Learned estimates of DFT results for materials that may not exist (not simulated directly):

ML-r2SCAN+rVV10 run on GeC2O3F6 (P-43m) finished: conduction-band effective mass = 1.02 mₑ
ML-r2SCAN+U run on Mo12CrFe7O48 (P1) finished: bulk modulus = 32.5 GPa
ML-DFT-r2SCAN run on MoNi4Pt3 (I4/mmm) finished: bulk modulus = 247 GPa
ML-DFT-r2SCAN run on PdNi2Si (Fm-3m) finished: Drude plasma energy ħΩ_p = 5.95 eV
ML-DFT-r2SCAN run on Ca5O10As2 (P4212), (100) surface plane finished: surface energy per unit area = 0.81 J/m^2
ML-DFT-r2SCAN run on Al2MoNi (P-6) finished: enthalpy of formation = -0.36 eV per atom
ML-DFT-r2SCAN run on GdTl3Se2O8 (P-3m1) finished: conduction-band effective mass = 0.65 mₑ
an ML model of the study of adsorption in HSE06+D4 (starting from r2SCAN's structures) run on Pt2Sr2Si (C2/c), (31-1) surface plane finished: E_ads(H) from HSE06+D4 = -0.69 eV
ML-HSE06 with spin-orbit coupling where it matters, averaged at 300 K, over all directions run on PaLa3K3S8 (Pmn21) finished: average effective mass of holes with the HSE06 hybrid functional = 25.5 mₑ
ML-r2SCAN+rVV10 run on ZrIn2Ni6Pd6 (C2/m) finished: bulk modulus = 180 GPa
ML-DFT-r2SCAN run on SnCrMg14 (Amm2) finished: bulk modulus = 42.3 GPa
ML-DFT-r2SCAN run on Bi2AgSc6 (Pmn21) finished: enthalpy of formation = -0.46 eV per atom
ML-DFT-r2SCAN run on TiLuN2 (R-3m) finished: bulk modulus = 236 GPa
ML-r2SCAN+rVV10 on a learned potential's paths run on Sb4Se3 (R-3m), Sb migration by the interstitial mechanism, path: the easiest finished: E_m = 0.50 eV
ML-r2SCAN+rVV10 with HSE06 band edges run on I4/mcm AgAuF4(110) on Pna21 ZnP2(100) finished: valence band offset ΔE_v (positive if lower in ZnP2) = -1.09 eV
an ML model of an optimally tuned hybrid run on ScCa6Br3F12 (P-1) finished: estimated band gap = 8.15 eV
ML-r2SCAN+rVV10 run on Th2LiNa3Se6 (Cmme), (021) surface plane finished: ionisation energy = 5.06 eV
ML-r2SCAN+rVV10 run on ScS5 (Cmcm), (021) surface plane finished: work function Φ = 5.52 eV
ML-r2SCAN and PBEsol+U run on Y2Si2Ge4As8S3 (P21) finished: ε_s = 17.0
ML-DFT-r2SCAN run on LiSc2Te4 (I-4m2) finished: G = 15.0 GPa
an ML model of the study of adsorption in HSE06+D4 (starting from r2SCAN's structures) run on BiLa8AcTe3S3 (P-1), (12-2) surface plane finished: ΔE_ads(OH) at the HSE06-D4 level = -2.15 eV
ML-DFT-r2SCAN run on a-Ge0.42La0.29Ti0.29Ox (remark: a learned potential made the glass) finished: static dielectric constant ε_0 = 16.5
ML-DFT-r2SCAN run on YSrLiSe3 (C2/m) finished: valence-band hole effective mass = 0.87 mₑ
ML-r2SCAN+U run on NbAsO5 (P21/c) (remark: without LO-TO splitting) finished: highest Γ-point phonon frequency = 1004 cm^-1